Predictions of a model fitted to DFT for materials that may not exist:

ML-r2SCAN+rVV10 gives bilayer Li2MgS2O6(H2O)2 (remark: this method failed a lab check) an ideal work of separation of 0.46 J/m².
ML-r2SCAN+rVV10 predicts that AlOBr in bilayer form (remark: this method failed a lab check) has an ideal work of separation of 0.22 J/m².
ML-r2SCAN+rVV10 gives bilayer GaNH3F3 (remark: this method failed a lab check) an ideal work of separation of 0.54 J/m².
ML-r2SCAN+rVV10 predicts that bilayer TaF4 (remark: this method failed a lab check) has an ideal work of separation of 0.44 J/m².
ML-r2SCAN+rVV10 predicts that CaBi₂S₄ in bilayer form (remark: this method failed a lab check) has an ideal work of separation of 0.29 J/m².
ML-r2SCAN+rVV10 predicts that CuBiP₂Se₆ in bilayer form (remark: this method failed a lab check) has an ideal work of separation of 0.27 J/m².
ML-r2SCAN+rVV10 gives CaCl₂(H₂O)₂ in bilayer form (remark: this method failed a lab check) an ideal work of separation of 0.41 J/m².
ML-r2SCAN+rVV10 gives Nb₂O₅ in bilayer form (remark: this method failed a lab check) an ideal work of separation of 0.44 J/m².
ML-r2SCAN+rVV10 predicts that Ca(OH)₂(H₂O) in bilayer form (remark: this method failed a lab check) has an ideal work of separation of 0.58 J/m².
ML-r2SCAN+rVV10 gives TaCr₂Te₂ in bilayer form (remark: this method failed a lab check) an ideal work of separation of 0.36 J/m².
ML-r2SCAN+rVV10 gives bilayer InS (remark: this method failed a lab check) an ideal work of separation of 0.24 J/m².
ML-r2SCAN+rVV10 predicts that TaFeSe₃ in bilayer form (remark: this method failed a lab check) has an ideal work of separation of 0.31 J/m².
ML-r2SCAN+rVV10 predicts that GaAgTe in bilayer form (remark: this method failed a lab check) has an ideal work of separation of 0.33 J/m².
ML-r2SCAN+rVV10 gives bilayer TlSiTe3 (remark: this method failed a lab check) an ideal work of separation of 0.31 J/m².
ML-r2SCAN+rVV10 predicts that bilayer BaSb2F12 (remark: this method failed a lab check) has an ideal work of separation of 0.28 J/m².